Surrogate-model predictions

Calculations on orthorhombic Rb₂S₃ (010) on a cubic antiperovskite Sr₃BiN (110) substrate with surrogate r²SCAN+rVV10 yield a work of separation per unit area of 1.07 J/m2. Calculations on P63/mmc Ti2GaN(0001) on F-43m BN(111)A with surrogate r²SCAN+rVV10 (remark: this method failed a lab check: work of separation) yield a work of separation per unit area of 4.96 J/m2. Calculations on tetragonal Fe₂B (101) on a rhombohedral Zr₃O (112̄3) substrate with surrogate r²SCAN+rVV10 yield a work of separation per unit area of 4.17 J/m2. With surrogate r²SCAN+rVV10, we obtain for 413 MAX phase AlTi₄N₃ (0001) on a cubic GaAs (111)B substrate (remark: this method failed a lab check: work of separation) a work of separation per unit area of 3.65 J/m2.